According to ML-DFT-r2SCAN, Al4Mg3Pt4Sc (Cm, No. 8) has a formation energy per atom of -0.92 eV per atom. According to ML-r²SCAN and r²SCAN+rVV10, KBaPSe4 (Pnma) has an electronic contribution to the dielectric constant of 4.74. At the ML-DFT-r2SCAN level, Hf3Sb4Ti3 (I-43d, No. 220) shows a shear modulus G of 56 GPa. At the ML-r²SCAN+rVV10 level, C16H12CdN6S4 (P21/c) shows a predicted band gap of 2.47 eV. At the ML-r²SCAN+U level, MgO3Sc (Cmcm, No. 63) shows a mean linear CTE at 300 K of 9.2 ppm/°C. According to ML-DFT-r2SCAN, Ru4Ga4Ge4Si (Cmce) has a shear modulus G of 90 GPa. According to ML-DFT-r2SCAN, the (001) surface plane of Al4CuY2Zn3 (P-4m2, No. 115) has a surface energy γ of 1.52 J m⁻². At the ML-r²SCAN+rVV10 level, F-43m InSb(110) on Fm-3m Al(100) (remark: this method failed a lab check) shows a work of separation (WoS) of 0.99 J m⁻². According to ML-DFT-r2SCAN, Ga2Pd4Sr3 (C2/m, No. 12) has an intraband plasma frequency of 4.04 eV. At the ML-HSE06 + SOC level, the junction between Ga0.8125Al0.1875As and Al0.3125In0.6875As, strained to In0.625Al0.375As (001) (remark: this method failed a lab check) shows a conduction band discontinuity ΔEc (positive if higher in In0.6875Al0.3125As) of -0.07 eV. According to ML-r²SCAN with HSE06 band edges, substitutional N on the O site (NO) in Al2O5Zn2 (I2_12_12_1, No. 24) (remark: further charges may be stable) has an E(0/−) - E_VBM of 2.19 eV. According to ML-DFT-r2SCAN, HfLaN4Y2 (P4/mmm, No. 123) has a shear modulus G of 121 GPa. According to ML-DFT-r2SCAN, MoN3Sc (C2/m, No. 12) has a mh of 1.16 m_0. According to ML-DFT-HSE06, Au8MgMn3O24Te4 (P-1, No. 2) has a predicted band gap of 1.36 eV. According to ML-r²SCAN+rVV10, amorphous Si34Ba8Se38Te20 (remark: a learned potential made the glass) has an elastic modulus (E) of 18.9 GPa. At the ML-r²SCAN with HSE06's shift level, silicon magnesium boron oxynitride glass (Si0.66Mg0.23B0.11O0.653N0.708) (remark: a learned potential made the glass; this method failed a lab check) shows a predicted Tauc band gap of 5.06 eV. At the ML-DFT-r2SCAN level, the amorphous HfO2/Cr3Os interface (remark: a learned potential made the glass) shows a work of separation with slabs frozen at the interface geometry of 3.05 J m⁻². According to ML-r²SCAN+rVV10, La2PtS (R-3m, No. 166) has a shear modulus G of 29.9 GPa. At the ML-r²SCAN with HSE06's shift level, amorphous Al60Ti21Hf19 oxide (remark: a learned potential made the glass; this method failed a lab check) shows a predicted Tauc band gap of 4.37 eV. At the ML-r²SCAN and r²SCAN+rVV10 level, Be4S10Te11Zn (P4_2/mmc, No. 131) shows a static dielectric constant κ of 18.5. According to ML-r²SCAN with HSE06 band edges, a TiCu2Al/diamond(001) stack (remark: this method failed a lab check) has an electron barrier height of 4.10 eV. According to ML-DFT-r2SCAN, Mg8Al8SbO8N7 (P1) has an electronic part of the relative permittivity at the r²SCAN level of 4.05. According to ML-DFT-HSE06, KTiO(AsO4) (C2/c) has a predicted band gap of 4.37 eV. At the ML-DFT-HSE06 level, substitutional C on the N site (C_N) in Ba2N3V (Cmce, No. 64) (remark: further charges may be stable) shows an E(0/−) - E_VBM of 0.99 eV. According to ML-DFT-r2SCAN, Zr4AlGa8Ni10 (P4/nmm) has a formation energy per atom of -0.56 eV per atom. According to ML-DFT-r2SCAN, the (10-10) surface of BaAg2SiS4 (P3121) (from the bulk band edges) has an ionization energy of 4.92 eV. According to ML-DFT-r2SCAN, BeTa on amorphous HfO2 with 2 O/nm² between them (remark: a learned potential made the glass; this method failed a lab check) has a Φm,eff of 3.75 eV. According to ML-DFT-r2SCAN, Al3Nb on amorphous Al2O3 (remark: a learned potential made the glass; this method failed a lab check) has a Φm,eff of 3.73 eV. According to ML-r²SCAN+rVV10, Ga7Pt3 (Im-3m, No. 229) has a predicted band gap of 0.00 eV. According to ML-DFT-r2SCAN, the (0001) surface plane of Ge64Pt (R-3m, No. 166) has a surface energy γ of 1.11 J m⁻². According to ML-DFT-r2SCAN, a neutral vacancy on the O sublattice (VO) in Ag21BCr3O32Si7 (R3, No. 146) (O-rich limit) has a formation energy of 2.20 eV. According to ML-DFT-r2SCAN, AsOPrZn (R-3m, No. 166) has a static dielectric constant κ of 18.7.